Surrogate-model predictions

When the NbGe2(10-10)/Ir(100) interface is calculated with ML-estimated r2SCAN+rVV10, the work of interfacial separation is 4.48 J/m2. We ran ML-estimated r2SCAN+rVV10 on the ThNi2(10-11)/TiSe2(0001) interface and found that its work of interfacial separation is 1.65 J/m2. We ran ML-estimated r2SCAN+rVV10 on the TbMg(100)/GaP(110) interface (remark: this method failed a lab check: work of separation) and found that its work of interfacial separation is 2.48 J/m2. We ran ML-estimated r2SCAN+rVV10 on P63/mmc AgAlO2(10-10) on C2/m AlWO4(20-1) and found that its work of interfacial separation is 0.47 J/m2. When the Rh(110)/PtIn2(110) interface is calculated with ML-estimated r2SCAN+rVV10, the work of interfacial separation is 3.45 J/m2. We ran ML-estimated r2SCAN+rVV10 on the TiSi2(021) (Cmcm)/ZrW2(110) interface and found that its work of interfacial separation is 4.67 J/m2. We ran ML-estimated r2SCAN+rVV10 on P63/mmc Ti2GaN(0001) on Fm-3m Ag(110) and found that its work of interfacial separation is 3.09 J/m2. We ran ML-estimated r2SCAN+rVV10 on the CoGe2(110)/Ba3P4(010) interface (remark: this method failed a lab check: work of separation) and found that its work of interfacial separation is 1.56 J/m2. When the Zr5Te6(10-11)/Co2MnGa(110) interface is calculated with ML-estimated r2SCAN+rVV10, the work of interfacial separation is 1.68 J/m2. We ran ML-estimated r2SCAN+rVV10 on the Ru(10-11)/VIr3(110) interface and found that its work of interfacial separation is 5.65 J/m2. We ran ML-estimated r2SCAN+rVV10 on the trigonal La2O3(01-11)/TlErS2(0001) interface and found that its work of interfacial separation is 0.36 J/m2. We ran ML-estimated r2SCAN+rVV10 on the CaS(100)/HfSiO4(110) interface and found that its work of interfacial separation is 0.49 J/m2. We ran ML-estimated r2SCAN+rVV10 on Cmcm ScGe2(010) on P21/c Pd7Se2(001) and found that its work of interfacial separation is 3.28 J/m2. We ran ML-estimated r2SCAN+rVV10 on the cubic GaN(100)/SiC(100) (F-43m) interface and found that its work of interfacial separation is 8.75 J/m2. When the ZrPtGe(100)/cubic C(110) interface is calculated with ML-estimated r2SCAN+rVV10 (remark: this method failed a lab check: work of separation), the work of interfacial separation is 4.67 J/m2. We ran ML-estimated r2SCAN+rVV10 on the Ti(0001)/AgAlSe2(103) interface (remark: this method failed a lab check: work of separation) and found that its work of interfacial separation is 2.82 J/m2. When the Co2AlSi2(0001)/GaP(111)A interface is calculated with ML-estimated r2SCAN+rVV10 (remark: this method failed a lab check: work of separation), the work of interfacial separation is 1.74 J/m2. When Fm-3m TbN(100) on F-43m BN(100) is calculated with ML-estimated r2SCAN+rVV10, the work of interfacial separation is 4.44 J/m2. When the ScB2(0001)/CoGe2(110) interface is calculated with ML-estimated r2SCAN+rVV10, the work of interfacial separation is 4.28 J/m2. We ran ML-estimated r2SCAN+rVV10 on the Ti5Si4(101)/SnO2(100) interface (remark: this method failed a lab check: work of separation) and found that its work of interfacial separation is 3.44 J/m2. When the SrMg(111)/Pd4S(001) interface is calculated with ML-estimated r2SCAN+rVV10, the work of interfacial separation is 3.36 J/m2. When the KErTe2(10-11)/AlO2H(100) interface is calculated with ML-estimated r2SCAN+rVV10, the work of interfacial separation is 0.35 J/m2. When P6/mmm ZrB2(10-11) on F-43m ZnTe(100) is calculated with ML-estimated r2SCAN+rVV10 (remark: this method failed a lab check: work of separation), the work of interfacial separation is 1.31 J/m2. When I-42d AgAlS2(101) on C2/m Ga2O3(100) is calculated with ML-estimated r2SCAN+rVV10, the work of interfacial separation is 0.78 J/m2.